Rough figures, taken from calculations and perturbed at random

monoclinic HfO2 (P21/c, monoclinic), N–S complex (N(O)–S(O)) / approximate hybrid DFT (HSE06) (remark: N_O–S_O(+7) has rearranged away from the named sites; N_O–S_O(+7) may not be converged; N_O–S_O(+5) may not be converged; a level of N_O–S_O may be missing) / transition level above valence band (+7/+5): 0.8 eV